Estimated by a model fitted to DFT

[ML-predicted r²SCAN+rVV10] BaBiO₃ (101̄) on top of B₆P (101̄1): work of separation (WoS) = 3.65 J m⁻²
[ML-predicted r²SCAN+rVV10] IrO₂ (100)/Tl (0001) interface (remark: this method has passed no lab check, and failed one on pairs that react): interfacial cleavage energy = 1.61 J m⁻²
[ML-predicted r²SCAN+rVV10] RbDyO₂ (101̄4) on top of YF₃ (101): work of separation (WoS) = 0.92 J m⁻²
[ML-predicted r²SCAN+rVV10] rhombohedral GeTe (112̄0) on top of RbN₃ (112): work of separation (WoS) = 0.38 J m⁻²